Estimated by a model fitted to DFT

We ran estimated r2SCAN+rVV10 on a hexagonal Mg (0001)/cubic InSb (111)B stack (remark: this method failed a lab check: work of separation) and found that its ideal work of separation is 1.02 J/m^2.
When a monoclinic Pd₇Se₂ (101̄)/cubic AgCl (100) stack is calculated with estimated r2SCAN+rVV10 (remark: this method failed a lab check: work of separation), the ideal work of separation is 1.25 J/m^2.
When Pnma ThSe2(001) on Pnnm InS(010) is calculated with estimated r2SCAN+rVV10, the ideal work of separation is 0.92 J/m^2.
When a tetragonal Cu₂ZnSiTe₄ (001)/orthorhombic Rh₂S₃ (100) stack is calculated with estimated r2SCAN+rVV10, the ideal work of separation is 0.98 J/m^2.
We ran estimated r2SCAN+rVV10 on C2/c NdNbO4(22-1) on R-3m Th3N4(0001) and found that its ideal work of separation is 1.86 J/m^2.
When a monoclinic NbAs₂ (001)/rhombohedral Sr₂NI (101̄1) stack is calculated with estimated r2SCAN+rVV10 (remark: this method failed a lab check: work of separation), the ideal work of separation is 0.76 J/m^2.
When a hexagonal Mg (101̄0)/α-MoB (001) stack is calculated with estimated r2SCAN+rVV10, the ideal work of separation is 2.48 J/m^2.
When a C15 PrMg₂ (110)/hexagonal HfB₂ (101̄1) stack is calculated with estimated r2SCAN+rVV10, the ideal work of separation is 2.75 J/m^2.
When a cubic YZn (110)/cubic Co₂MnSi (110) stack is calculated with estimated r2SCAN+rVV10, the ideal work of separation is 3.12 J/m^2.
We ran estimated r2SCAN+rVV10 on an ε-GaSe (0001)/hexagonal K₃P (101̄0) stack and found that its ideal work of separation is 0.32 J/m^2.
When a cubic MgAg (110)/tetragonal Ni₃P (101) stack is calculated with estimated r2SCAN+rVV10, the ideal work of separation is 2.44 J/m^2.
When an orthorhombic KNbO₃ (100)/cubic LiCl (100) stack is calculated with estimated r2SCAN+rVV10, the ideal work of separation is 0.3 J/m^2.
We ran estimated r2SCAN+rVV10 on Im-3m Fe(100) on P63/mmc InGaO3(11-20) (remark: this method failed a lab check: work of separation) and found that its ideal work of separation is 2.08 J/m^2.
We ran estimated r2SCAN+rVV10 on a fcc Pd (111)/cubic BaSnO₃ (110) stack (remark: this method failed a lab check: work of separation) and found that its ideal work of separation is 1.57 J/m^2.
We ran estimated r2SCAN+rVV10 on a hexagonal Zn (0001)/cubic SnTe (100) stack (remark: this method failed a lab check: work of separation) and found that its ideal work of separation is 0.65 J/m^2.
When a tetragonal Sn (101)/cubic ZnGa₂O₄ (111) stack is calculated with estimated r2SCAN+rVV10 (remark: this method failed a lab check: work of separation), the ideal work of separation is 1.98 J/m^2.